ML-HSE06 + spin-orbit coupling predicts that GaAs/In0.0625Al0.9375P on GaAs(110) (remark: this method failed a lab check) has a hole barrier from the first layer into the second of 0.90 eV. ML-r2SCAN, quasi-harmonic to first order gives Y3Zr12Ga4Ag2Sn2 [R3m] a mean linear thermal expansion at 300 K by r2SCAN of 9.3 10⁻⁶/K. ML-r²SCAN gives Hf3GeC2 [P6_3/mmc] a mean linear thermal expansion at 300 K of 6.8 ppm/K. ML-r²SCAN gives TiIn5Re10N24 [C2/m] an estimated band gap of 0.00 eV. ML-BEEF-vdW, on RPBE's structures gives the (001) surface of La4NiGe3 [Pmm2] an adsorption energy of Cl by BEEF-vdW of -2.68 eV. ML-HSE06 + spin-orbit coupling gives the interface of AlAsP (68.75% P) with SiGe (6.25% Ge), strained to InP (001) (remark: this method failed a lab check) an electron barrier from the first layer into the second of -0.40 eV. ML-r²SCAN gives a dilute Sr solute in Ag [Fm-3m] a heat of solution from its element of 0.23 eV. ML-r2SCANh gives Na20Eu4ZrTa3P16 [P-1] an electronic permittivity of 6.14. ML-r²SCAN predicts that Co2Hf2NbN5 (100) [Cmc2_1] has a surface energy of 1.84 J/m². ML-r2SCAN on a learned potential's paths predicts that arsenic vacancy hopping in IrAsS [Pca2_1] (ion charge: 1, path: the easiest) has a migration barrier of 2.51 eV. ML-r²SCAN gives amorphous In55Ge22Zn15Hf8 oxide (remark: a learned potential made the glass) a static dielectric constant of 14.5. ML-r²SCAN predicts that Hf–Al–Zr–O glass (19.6 at.% Hf, 10.5 at.% Al, 4.9 at.% Zr and 64.9 at.% O) (remark: a learned potential made the glass) has a static dielectric constant of 17.0. ML-r2SCAN+rVV10 gives AgIn2AsTe2 [I-4m2] (for T = 300 K) an isotopically pure lattice thermal conductivity of 1.92 W/(m K). ML-r²SCAN predicts that amorphous ZrO2 covered by TiAg (remark: a learned potential made the glass) has a unrelaxed work of separation of 2.50 J/m². ML-r2SCAN with HSE06 band edges gives HfN on a SiGe(110) substrate (remark: this method failed a lab check) an electron barrier of 0.79 eV. ML-r2SCAN+rVV10 predicts that HfSn12Bi3Se16 [I4] has a shear modulus of 18.0 GPa. ML-r²SCAN predicts that NaCd2AlSe4 [I-42m] has a bulk modulus of 43.7 GPa. ML-r2SCAN with HSE06 band edges gives WIr on F-terminated diamond(001) (remark: this method failed a lab check) an electron barrier of 1.36 eV. ML-r²SCAN predicts that FeVSiO5 (10-14) [R-3c] has a surface energy of 1.11 J/m². an ML model of the study of adsorption in HSE06 (starting from r2SCAN+rVV10's structures) gives MgZn2S3 (201) [Cc] an adsorption energy of CO by HSE06 of -0.37 eV. ML-r²SCAN gives ReRuB2 (10-13) [P-6m2] an adsorption energy of H by r2SCAN of -0.83 eV. ML-r²SCAN gives Ca4As2O [I4/mmm] an energy of formation of -1.94 eV per atom. ML-r²SCAN gives the (013) surface of EuRhInO4 [Imma] a surface energy of 1.12 J/m². ML-r2SCAN+rVV10 gives InTeSe glass (atomic ratio In:Te:Se = 49:29:22) (remark: a learned potential made the glass) a density of 5.82 g/cm³. ML-r²SCAN predicts that BaMg2MnH8 [P-3m1] has a hole mass of 6.7 m_e. ML-HSE06 on a learned potential's paths predicts that interstitial calcium diffusion in CaHfO3 [R3c] (ion charge: 2, path: the easiest) has a migration barrier of 1.43 eV. ML-r2SCAN+rVV10 with HSE06 band edges predicts that TaAs(001) on AgInS2(101) (remark: this method failed a lab check) has an electron barrier of 0.20 eV. ML-r2SCAN+rVV10 gives a neutral germanium monovacancy (V(Ge)) in Na2GeIr2S6 [Fdd2] (Ge-rich) a defect formation energy of 3.27 eV. ML-r2SCAN with HSE06 band edges predicts that Al on Sc's site in ScAlO3 [Cmcm] (remark: further charges may be stable) has a transition level above valence band (0/-1) of 5.34 eV. ML-r2SCAN+U predicts that MgNiBi4O8 [C2/m] has a bulk modulus of 74 GPa. ML-r²SCAN predicts that CoLaO3 (11-21) [P6_322] has an ionization potential of 4.89 eV. ML-r²SCAN gives Ca2Zn2GaFe2Si3 [P-4m2] a bulk modulus of 80 GPa.